# Estimates from a network trained on simulations for materials that may not exist (not first-principles results)

When the triclinic Sb2TeCl4(001) surface in #1 is calculated with ML-r2SCAN+rVV10, the surface energy per unit area is 0.14 J/m^2.
We ran ML-DFT-r2SCAN on the largely disordered Bi3Ir/a-ZrO2 interface, with 2 interfacial O atoms per nm² (remark: a learned potential made the glass) and found that its work of adhesion Wad for rigid separation is 1.24 J/m^2.